A fitted model's guesses:

[ML-r2SCAN] KCa₄Sb₃ (0 0 1) surface (P4/mmm, No. 123): E_vac − E_VBM = 2.97 eV
[ML-r2SCAN] La₂Cu₃ZnGa₄ (P4̄m2, No. 115): estimated energy gap = 0.00 eV
[ML-r2SCAN with HSE06's shift] a-Ge₂₆Te₄₀S₃₄ (remark: a learned potential made the glass; this method failed a lab check): estimated optical band gap Eg from the Tauc plot = 0.90 eV
[ML-r2SCAN with hybrid band edges] a-Zr₀.₈Ta₀.₂O₂.₁/GaN interface (remark: a learned potential made the glass; this method failed a lab check): CBO (Zr₀.₈Ta₀.₂O₂.₁ − GaN) = 1.31 eV
[ML-HSE06 with spin–orbit coupling] GaAs/Zn₀.₈₁₂₅Mg₀.₁₈₇₅S₀.₂₅Se₀.₇₅ heterojunction on Ge(110) (remark: this method failed a lab check): CBO (Zn₀.₈₁₂₅Mg₀.₁₈₇₅S₀.₂₅Se₀.₇₅ − GaAs) = 0.07 eV
[ML-r2SCAN+rVV10] Bi₂CdTe₄ (R3̄m, No. 166), neutral point defect V(Te), Te-rich limit: defect formation enthalpy ΔHf = 1.73 eV
[ML-r2SCAN] YFe2Si2 (I4/mmm), (118) surface: WF = 3.75 eV
[ML-r2SCAN+rVV10 with HSE06 band edges] Ir (111)/monolayer WS₂ (remark: this method failed a lab check): n-type barrier height = 0.86 eV